ML-r²SCAN gives Au2TiN3 [#155] a G of 43.4 GPa.